# Machine-learning estimates for possibly hypothetical materials

We ran ML-r2SCAN+U on SrTiO2 (space group I4/mmm) and found that its elastic stiffness C44 is 59.1 GPa. We ran ML-r2SCAN+U on tetragonal CrNaO6Ta (space group P4_2nm, No. 102) and found that its valence-band hole effective mass within the ab plane is 2.01 m0. We ran ML-r²SCAN on tetragonal BaNiSn3 (space group I4mm, No. 107) and found that its plasma frequency along the direction where it is highest is 4.29 eV. We ran ML-r²SCAN on the neutral point defect V_Rh in monoclinic BeLa2O6Rh (space group P2_1/c, No. 14) (Rh-rich limit) and found that its ΔM_net is 2.81 μB. When tetragonal AgCl4K2 (space group P4/mmm, No. 123) is calculated with ML-r2SCAN+rVV10, the F_vib including zero-point energy at 100 K is 17.0 meV per atom. When Sn on Bi's site in Hf2RuPdBi2 (space group I-42d) (in the growth that favours it most) is calculated with ML-r2SCAN with HSE06 band edges (remark: further charges may be stable), the E_f(q = -1, E_F = E_VBM) is 0.51 eV. When kanonaite (AlMnO5Si) (at 300 kelvin) is calculated with ML-r²SCAN, the isochoric heat capacity Cv is 2.42 MJ/(m³ K). When triclinic C22H28MnI4O6 (space group P-1, No. 2) is calculated with ML-r2SCAN+rVV10, the saturation magnetisation μ_0M_s is 0.078 T. When orthorhombic As6CdMgSi2Sr2 (space group Pmna, No. 53) is calculated with ML-r²SCAN, the elastic stiffness C11 is 95 GPa. When tetragonal GaPtY4 (space group P4/mcc, No. 124) is calculated with ML-r²SCAN, the inverse volume compressibility is 64 GPa. We ran ML-r2SCANh on rhombohedral CeNa4Np3S8 (space group R-3m, No. 166) and found that its estimated min. direct gap is 1.40 eV. When monoclinic Ba5Ge9In10O50Si6 (space group P2_1/m, No. 11) is calculated with ML-r²SCAN, the electron Fröhlich parameter α_e is 2.15.